hexagonal La1 Mg6 Zn4 (P-6m2) by ML-DFT-r2SCAN → maximum Drude plasma frequency 5.16 eV
TiNi8Ga3 (Immm) by ML-DFT-r2SCAN → maximum Drude plasma frequency 3.46 eV
Zr6PtAl2 (P-62m) by ML-DFT-r2SCAN → maximum Drude plasma frequency 5.67 eV
orthorhombic Ca2 Ga1 Y1 (Amm2) by ML-DFT-r2SCAN → maximum Drude plasma frequency 2.76 eV
hexagonal Al4 Br4 Rh1 Y2 (P63mc) by ML-DFT-r2SCAN → maximum Drude plasma frequency 2.82 eV
tetragonal Au4 Pd4 Ta1 (I4/mmm) by ML-DFT-r2SCAN → maximum Drude plasma frequency 4.56 eV
TiCu2Te9Pt (P321) by ML-r2SCAN+rVV10 → maximum Drude plasma frequency 2.86 eV
orthorhombic N1 Ta1 Ti3 (Pmc21) by ML-r2SCAN+rVV10 → maximum Drude plasma frequency 3.19 eV
trigonal Ga6 Ir1 Mg8 Sr1 Zn1 (P-31m) by ML-DFT-r2SCAN → maximum Drude plasma frequency 5.11 eV
tetragonal Al1 Cu2 Mg5 (I4/mcm) by ML-DFT-r2SCAN → maximum Drude plasma frequency 5.38 eV
Sc7SrCo3 (P3m1) by ML-DFT-r2SCAN → maximum Drude plasma frequency 1.68 eV
tetragonal Cr1 Hf2 Pd9 (P4/mmm) by ML-DFT-r2SCAN → maximum Drude plasma frequency 3.49 eV
orthorhombic Ag2 Pd5 Si3 (Cmcm) by ML-DFT-r2SCAN → maximum Drude plasma frequency 4.51 eV
orthorhombic Hf2 N2 Ti1 (Pnma) by ML-DFT-r2SCAN → maximum Drude plasma frequency 3.38 eV
orthorhombic Cd5 P1 V6 (Immm) by ML-DFT-r2SCAN → maximum Drude plasma frequency 2.53 eV
Sr2Cr2Si4Pd3Pt3Au (Amm2) by ML-DFT-r2SCAN → maximum Drude plasma frequency 3.28 eV
hexagonal Ba4 In4 Y7 Zr1 (P63/mmc) by ML-DFT-r2SCAN → maximum Drude plasma frequency 1.72 eV
CaIn3Ge4 (P3m1) by ML-DFT-r2SCAN → maximum Drude plasma frequency 3.38 eV
orthorhombic Au9 Gd11 Ni4 (Cmmm) by ML-DFT-r2SCAN → maximum Drude plasma frequency 3.64 eV
monoclinic Al3 Cu2 Pd1 Sr14 Zn2 (P2/m) by ML-DFT-r2SCAN → maximum Drude plasma frequency 1.78 eV
Ba2MgAg2 (C2/m) by ML-DFT-r2SCAN → maximum Drude plasma frequency 2.90 eV
tetragonal Ag1 Ga3 Mg2 Pd4 (P-4m2) by ML-DFT-r2SCAN → maximum Drude plasma frequency 6.09 eV
orthorhombic Au3 Ca4 La1 (Pmm2) by ML-DFT-r2SCAN → maximum Drude plasma frequency 3.53 eV
triclinic Ag2 Au1 Sn2 (P-1) by ML-DFT-r2SCAN → maximum Drude plasma frequency 6.85 eV
monoclinic Fe1 La1 Mg1 Ni1 O6 (Cm) by ML-r2SCAN+U → maximum Drude plasma frequency 1.09 eV
HfCr2Co9 (P-3m1) by ML-DFT-r2SCAN → maximum Drude plasma frequency 3.24 eV
triclinic Ca2 Cu3 Ga9 Mo3 Ta13 (P-1) by ML-DFT-r2SCAN → maximum Drude plasma frequency 2.62 eV
tetragonal B1 Co1 La2 Pt1 (P4/mmm) by ML-DFT-r2SCAN → maximum Drude plasma frequency 3.82 eV
orthorhombic Cr1 Cu7 Pt2 Ta2 Zr8 (C222) by ML-DFT-r2SCAN → maximum Drude plasma frequency 3.02 eV
rhombohedral Co1 Ga1 Ge1 (R-3m) by ML-DFT-r2SCAN → maximum Drude plasma frequency 5.28 eV
monoclinic Se1 Te1 Ti1 (P21/m) by ML-r2SCAN+rVV10 → maximum Drude plasma frequency 2.18 eV
Bi3LiO7 (C2221) by ML-DFT-r2SCAN → maximum Drude plasma frequency 1.45 eV